Compound; Theory; Remark; φBn [eV]
film of hexagonal Mg(0001) on hexagonal Na3P(0001); ML-r2SCAN+rVV10 with HSE06 band edges; this method failed a lab check; 0.2
P6/mmm TiB2(0001) on P-3m1 MgAl2C2(0001); ML-r2SCAN+rVV10 with HSE06 band edges; this method failed a lab check; 1.5
P21/m TaSe3(001) on P63/mmc MoSe2(0001); ML-r2SCAN+rVV10 with HSE06 band edges; this method failed a lab check; 1.2
film of cubic ZrC(100) on orthorhombic FeP2(010); ML-r2SCAN+rVV10 with HSE06 band edges; this method failed a lab check; 0.3
film of trigonal Ag2F(10-10) on tetragonal BaSrTi2O6(100) [perovskite (110)]; ML-r2SCAN+rVV10 with HSE06 band edges; this method failed a lab check; 1.1
film of rhombohedral Pt3Te4(0001) on monoclinic ZrS3(001); ML-r2SCAN+rVV10 with HSE06 band edges; this method failed a lab check; 0.3
film of hexagonal Ti2AlC(0001) on cubic AlAs(100); ML-r2SCAN+rVV10 with HSE06 band edges; this method failed a lab check; 0.9
film of δ-NbN(100) on tetragonal LaOF(100); ML-r2SCAN+rVV10 with HSE06 band edges; this method failed a lab check; 2.2